Estimates, from a fitted model

# ML-estimated thermal conductivity k [W/m·K]; ML-estimated enthalpy of formation [eV/atom]
Li$_2$Cu$_3$SnF$_{12}$: 2.17 -2.40
Te$_{0.68}$Se$_{0.32}$: 1.48 -0.03
Rb$_3$N: 1.26 0.08
Li0.82Ag0.18InSe2: 2.18 -0.87
B0.6La0.4N: 6.0 -1.53
Cd$_{0.17}$Hg$_{0.83}$S: 0.75 -0.32
V$_{0.88}$Ta$_{0.12}$S$_2$: 4.05 -1.00
SrHGeAsS$_3$: 0.94 -0.87
Ca(GaTe2)2: 1.07 -0.81
CuCo$_{0.09}$Sn$_{1.91}$S$_4$: 1.25 -0.49
NdTi$_2$AgO$_6$: 1.46 -2.99
CrGeO$_3$: 8.3 -2.08
NbCu$_3$Se$_{1.06}$S$_{2.94}$: 2.97 -0.68
Zr$_3$Sb$_2$N$_3$Cl$_9$: 1.21 -1.50
Sr$_2$Co$_{0.074}$Fe$_{0.666}$Ni$_{0.25}$Te$_{0.9}$O$_6$: 2.89 -2.33
SnSe$_3$: 1.53 -0.36
Zn2PCl9: 0.89 -1.13
Sm$_3$Sc$_{0.3}$Ga$_{4.7}$O$_{12}$: 4.21 -2.95
PdGeO$_3$: 15.5 -1.38
Tm$_4$Be$_4$Se$_3$S$_7$: 2.36 -1.74
SrO$_3$: 1.72 -1.64
Sr1.004Mg0.982Fe0.011Mn0.0028Co0.0002C2O6: 3.71 -2.41
AlGeTe$_3$: 1.05 -0.34
TiRhBi: 8.9 -0.58